Estimated by a model fitted to DFT

4H-silicon carbide, zinc–vacancy pair moving on the silicon sublattice, +1 charge state / ML-estimated r²SCAN / migration barrier 4.33 eV